At the ML-r²SCAN+rVV10 level, amorphous Si16Ge18O54S12 (remark: a learned potential made the glass) shows a Young's modulus of 46 GPa.